crystal & symmetry & system & theory & result \\
\hline
RuCo10B3 (111) surface & Fm-3m & - & ML-r2SCAN & meta-GGA (r2SCAN) adsorption energy for *N -0.99 eV \\
Ba2HfO4 (001) surface & I4/mmm & - & an ML model of the study of adsorption in HSE06+D4 (starting from r2SCAN's structures) & F adsorption energy (HSE06+D4) 0.81 eV \\
Be4CdO5 (001) surface & I4/m & - & an ML model of the study of adsorption in HSE06 (starting from r2SCAN's structures) & HSE06 adsorption energy of H2O -0.63 eV \\
Ti4AlC2 (010) surface & Cmcm & - & an ML model of the study of adsorption in HSE06 (starting from r2SCAN's structures) & adsorption energy E_ads of O at the HSE06 level -2.68 eV \\
VMn8Si2B9 (110) surface & Cmcm & - & ML-RPBE & nitrogen adsorption energy calculated with the RPBE functional -0.65 eV \\
ScCoGe2 (110) surface & Cmcm & - & ML-RPBE & carbon adsorption energy calculated with the RPBE functional 2.35 eV \\
Mg4Au2Sn (0001) surface & R-3m & - & ML-r2SCAN & meta-GGA (r2SCAN) adsorption energy for *O -0.81 eV \\
MgAu14Zn & P4/mmm & (113) surface & ML-RPBE & hydrogen adsorption energy calculated with the RPBE functional 0.17 eV \\
CrMn3P4 (100) surface & Pm & - & ML-RPBE & hydrogen adsorption energy calculated with the RPBE functional -0.26 eV \\
Pt7B3 (101) surface & C2/c & - & ML-RPBE & hydrogen adsorption energy calculated with the RPBE functional -0.32 eV \\
MgGa2GeO6 (11-2) surface & P21/c & - & an ML model of the study of adsorption in HSE06+D4 (starting from r2SCAN's structures) & H adsorption energy (HSE06+D4) -0.05 eV \\
RbCa3FeNb3O13 (001) surface & P21 & - & an ML model of the study of adsorption in HSE06 (starting from r2SCAN's structures) & HSE06 adsorption energy of H2O -0.68 eV \\